According to ML-r²SCAN, SrNd2Pu2Si3Ge2 (P4/mbm) has an electron-phonon resistivity at 300 K of 174 μΩ·cm.

At the ML-r2SCAN+rVV10 with HSE06 band edges level, a film of hexagonal Ta₃AlC₂(0001) on columbite calcium metaniobate (010) (remark: this method failed a lab check) shows a φ_Bn of 0.97 eV.